Crystal	Space group	System	Functional	Surface formation energy [J/m²]
BiCdO(AsO4)	P-1	(100) surface	ML-r2SCAN+U	0.53
LiPO3NH3	No. 14	(1 0 -1) facet	ML-r²SCAN	0.46